Estimates, from a fitted model

ML-estimated thermal conductivity [W/(cm K)]
CsLaSe2 is 0.0146
TaBr2N is 0.0301
Sr5Al2Te6 is 0.0117
CuBiTe2 is 0.0103
KCdP is 0.0348
InTiTe3 is 0.0070
SrBe2Sb2 [No. 164] is 0.069
P3Ir2RuSe4S9 is 0.0376
Si6OsBi2 is 0.055
Pr3Ga5O12 is 0.064
MnPS2.88O0.12 is 0.0477
EuSc4V3O15 is 0.0386
Si2Mn is 0.103
Ta2S6Pt is 0.149
Al2Si2O7 is 0.097
MgMnSi is 0.0413